Learned estimates of DFT results for materials that may not exist

With ML-r²SCAN, we obtain for the (110) facet of BaZr2S5N10 [Pmmm] an IP of 5.47 eV.
With ML-r2SCAN+rVV10, we obtain for the (110) facet of SnMg14S16 [I-42m] an IP of 6.31 eV.
Calculations on the (001) facet of YAgBr4 [P2/m] with ML-r²SCAN yield an IP of 6.69 eV.
With ML-r²SCAN, we obtain for the (01-15) surface of Gd2VO2Se2 [R-3m] an IP of 3.90 eV.
With ML-r²SCAN, we obtain for the (110) facet of MgBa8As5H3 [F-43m] an IP of 3.19 eV.
With ML-r2SCAN+U, we obtain for the (321) facet of manganese hexafluorozirconate [Fm-3m] an IP of 7.29 eV.
With ML-r2SCAN+rVV10, we obtain for the (210) facet of BiNa5Te7As2 [P213] an IP of 4.75 eV.
With ML-r²SCAN, we obtain for the (101) facet of Ga2SiO5 [Pnma] an IP of 7.95 eV.
With ML-r2SCAN+rVV10, we obtain for the (100) facet of Cd3V3RbK2O12 [P1] an IP of 5.81 eV.
With ML-r²SCAN, we obtain for the (111) facet of AlNaLi2O3 [C2/m] an IP of 4.41 eV.
With ML-r2SCAN+rVV10, we obtain for the (0001) facet of KCs2Sb [P63/mmc] an IP of 1.74 eV.
Calculations on the (100) surface of InSbO4 [Cmmm] with ML-r²SCAN yield an IP of 7.62 eV.
With ML-r2SCAN+U, we obtain for the (001) facet of AlLaCaO4 [I4mm] an IP of 4.48 eV.
Calculations on the (110) facet of SnMgLi2S4 [Pmn21] with ML-r²SCAN yield an IP of 6.38 eV.
With ML-r²SCAN, we obtain for the (110) surface of Pb2SiO4 [P42/mbc] an IP of 4.67 eV.
With ML-r²SCAN, we obtain for the (010) facet of AlGa2PSe3 [Cm] an IP of 5.74 eV.
With ML-r2SCAN+rVV10, we obtain for the (001) facet of C3PN3F8 [C2/c] an IP of 8.50 eV.
With ML-RPBE, we obtain for the (110) surface of Mn2TlInTe4 [Cmcm] an IP of 4.80 eV.
With ML-r²SCAN, we obtain for the (100) facet of ordered Ga1.5Al0.5O3 [P21/m] an IP of 7.22 eV.
Calculations on the (010) surface of Zn2BeO3 [Cc] with ML-r2SCAN+rVV10 yield an IP of 6.32 eV.
Calculations on the (100) surface of Ca2LaFe3O8 [Pmc21] with ML-r²SCAN yield an IP of 4.47 eV.
With ML-r2SCAN+rVV10, we obtain for the (100) surface of MnPSe2 [Pbcn] an IP of 5.22 eV.
Calculations on the (11-2) facet of Nd2O5Ga [C2/c] with ML-r²SCAN (remark: 4f levels left out) yield an IP of 5.78 eV.
With ML-r2SCAN+rVV10, we obtain for the (0001) facet of In5Gd3O12 [R-3] an IP of 5.80 eV.